Approximate values from a learned model for possibly hypothetical materials:

Calculations on a film of cubic PbSe(100) on cubic CsPbF₃(100) with ML-r2SCAN+rVV10 with HSE06 band edges yield a conduction band step from the substrate to the film of -1.50 eV.